Estimates from a network trained on simulations

Compound	Symmetry	Theory	Effective d33 along the optimum direction [pC/N]
BaMg₂Cd₂Se₅	P6₃mc	ML-r2SCAN+rVV10 and r2SCAN	10.1